Values estimated by a neural network for known or invented materials.

| formula | symmetry | method | result |
|---|---|---|---|
| Fm-3m Au(111) on Fm-3m BaO(100) | - | ML-r²SCAN+rVV10 | dipole-induced potential shift at the interface 2.19 eV |
| Ti2CrB2 (titanium chromium boride) | Immm | ML-DFT-r2SCAN | intensity reflection coefficient at 450 nm 50.8 % |